{"compound": "Sc4SbRuN5", "space_group": "#65", "method": "ML-r2SCAN", "estimated band gap [eV]": 0.00}
{"compound": "Sc2OSb", "space_group": "#174", "method": "ML-r2SCAN", "estimated band gap [eV]": 0.00}
{"compound": "KAgNpF6", "space_group": "#163", "method": "ML-r2SCAN+U", "estimated band gap [eV]": 2.50}
{"compound": "YTc3Re2", "space_group": "Cccm", "method": "ML-r2SCAN+rVV10", "estimated band gap [eV]": 0.00}
{"compound": "HgCl", "space_group": "#139", "method": "ML-r2SCAN+rVV10", "estimated band gap [eV]": 2.46}
{"compound": "TiGa2Sn2", "space_group": "Pmmn", "method": "ML-r2SCAN", "estimated band gap [eV]": 0.00}
{"compound": "VGe2Mo2As8Rh23", "space_group": "#221", "method": "ML-r2SCAN", "estimated band gap [eV]": 0.00}
{"compound": "K2Na4Ge12O27", "space_group": "#14", "method": "ML-r2SCAN+U", "estimated band gap [eV]": 3.54}